Q: What does ML-HSE06 + SOC give for In0.0625Al0.4375Ga0.5N/zinc oxide, (0001) orientation, at the in-plane lattice constant of GaN (remark: this method failed a lab check)?
A: The conduction band step from In0.0625Al0.4375Ga0.5N to ZnO is -0.69 eV.

Q: What does ML-HSE06 + SOC give for AlP0.25Sb0.75/Al0.75Ga0.25As0.375Sb0.625, (001) orientation, at the in-plane lattice constant of InP (remark: this method failed a lab check)?
A: The conduction band step from AlP0.25Sb0.75 to Al0.75Ga0.25As0.375Sb0.625 is 0.18 eV.

Task: estimate the ML-HSE06 + SOC result for GaAs0.875P0.125/Hg0.1875Zn0.8125Se, (110) orientation, at the in-plane lattice constant of GaAs (remark: this method failed a lab check).
Answer: conduction band step from GaAs0.875P0.125 to Hg0.1875Zn0.8125Se -0.31 eV

Q: What does ML-HSE06 + SOC give for In0.1875Al0.3125Ga0.5As/In0.75Al0.25As0.8125Sb0.1875, (001) orientation, at the in-plane lattice constant of InP (remark: this method failed a lab check)?
A: The conduction band step from In0.1875Al0.3125Ga0.5As to In0.75Al0.25As0.8125Sb0.1875 is -0.24 eV.

Task: estimate the ML-HSE06 + SOC result for In0.5625Ga0.4375P/In0.3125Al0.6875As0.9375P0.0625, (001) orientation, at the in-plane lattice constant of Si (remark: this method failed a lab check).
Answer: conduction band step from In0.5625Ga0.4375P to In0.3125Al0.6875As0.9375P0.0625 -0.04 eV

Q: What does ML-HSE06 + SOC give for ZnTe/In0.1875Al0.8125As0.375P0.3125Sb0.3125 on GaAs0.5Sb0.5(110) (remark: this method failed a lab check)?
A: The conduction band step from ZnTe to In0.1875Al0.8125As0.375P0.3125Sb0.3125 is -0.42 eV.

Task: estimate the ML-HSE06 + SOC result for InAs0.875Sb0.125/gallium antimonide, (001) orientation, at the in-plane lattice constant of In0.375Ga0.625As (remark: this method failed a lab check).
Answer: conduction band step from InAs0.875Sb0.125 to GaSb 0.97 eV

Q: What does ML-HSE06 + SOC give for In0.5625Ga0.4375As0.9375P0.0625/In0.5Al0.5As0.75P0.25, (001) orientation, at the in-plane lattice constant of InP (remark: this method failed a lab check)?
A: The conduction band step from In0.5625Ga0.4375As0.9375P0.0625 to In0.5Al0.5As0.75P0.25 is 0.62 eV.

Q: What does ML-HSE06 + SOC give for In0.1875Al0.8125As/In0.6875Al0.3125As0.4375P0.5625, (001) orientation, at the in-plane lattice constant of InP (remark: this method failed a lab check)?
A: The conduction band step from In0.1875Al0.8125As to In0.6875Al0.3125As0.4375P0.5625 is -0.26 eV.

Task: estimate the ML-HSE06 + SOC result for In0.25Ga0.75As0.4375P0.5625/InAs0.125P0.875, (001) orientation, at the in-plane lattice constant of InAs (remark: this method failed a lab check).
Answer: conduction band step from In0.25Ga0.75As0.4375P0.5625 to InAs0.125P0.875 0.06 eV

Task: estimate the ML-HSE06 + SOC result for magnesium telluride/Zn0.4375Cd0.5625Te, (001) orientation, at the in-plane lattice constant of CdTe (remark: this method failed a lab check).
Answer: conduction band step from MgTe to Zn0.4375Cd0.5625Te -0.85 eV

Q: What does ML-HSE06 + SOC give for In0.4375Ga0.5625As/AlAs0.5Sb0.5, (001) orientation, at the in-plane lattice constant of InP (remark: this method failed a lab check)?
A: The conduction band step from In0.4375Ga0.5625As to AlAs0.5Sb0.5 is 0.86 eV.

Q: What does ML-HSE06 + SOC give for GaAs0.4375Sb0.5625/Zn0.1875Cd0.8125Se, (110) orientation, at the in-plane lattice constant of AlAs (remark: this method failed a lab check)?
A: The conduction band step from GaAs0.4375Sb0.5625 to Zn0.1875Cd0.8125Se is -0.50 eV.

Task: estimate the ML-HSE06 + SOC result for aluminum phosphide/In0.3125Ga0.6875P, (001) orientation, at the in-plane lattice constant of GaAs (remark: this method failed a lab check).
Answer: conduction band step from AlP to In0.3125Ga0.6875P 0.56 eV

Q: What does ML-HSE06 + SOC give for InAs0.9375P0.0625/InP on InP(110) (remark: this method failed a lab check)?
A: The conduction band step from InAs0.9375P0.0625 to InP is 0.36 eV.

Task: estimate the ML-HSE06 + SOC result for In0.25Al0.625Ga0.125As/Al0.3125Ga0.6875As0.875P0.125, (110) orientation, at the in-plane lattice constant of Ge (remark: this method failed a lab check).
Answer: conduction band step from In0.25Al0.625Ga0.125As to Al0.3125Ga0.6875As0.875P0.125 0.12 eV